Surrogate-model predictions

{"formula": "film of PdGe(111) [Pnma] on Co2MnSi(111) [Fm-3m]", "xc": "surrogate r2SCAN+rVV10", "work of separation [J/m²]": 3.73}
{"formula": "film of Pd16S7(110) [I-43m] on MoP(10-11) [P-6m2]", "xc": "surrogate r2SCAN+rVV10", "work of separation [J/m²]": 3.11}
{"formula": "film of Ta3Al2C(110) [P4_132] on AlAs(110) [F-43m]", "xc": "surrogate r2SCAN+rVV10", "remark": "this method failed a lab check: work of separation", "work of separation [J/m²]": 2.19}
{"formula": "P63/mmc YSF(0001) on F-43m BAs(111)B", "xc": "surrogate r2SCAN+rVV10", "work of separation [J/m²]": 0.43}
{"formula": "film of Ag(100) [Fm-3m] on YbIn(111) [Pm-3m]", "xc": "surrogate r2SCAN+rVV10", "work of separation [J/m²]": 2}
{"formula": "P4/mmm FePt(001) on P21/m TiS3(10-1)", "xc": "surrogate r2SCAN+rVV10", "remark": "this method failed a lab check: work of separation", "work of separation [J/m²]": 3.39}
{"formula": "film of Pt3Si(11-1) [C2/m] on GeSb2Te4(0001) [R-3m]", "xc": "surrogate r2SCAN+rVV10", "remark": "this method failed a lab check: work of separation", "work of separation [J/m²]": 1.17}
{"formula": "film of Na(100) [Im-3m] on LuNiSb(110) [F-43m]", "xc": "surrogate r2SCAN+rVV10", "remark": "this method failed a lab check: work of separation", "work of separation [J/m²]": 1}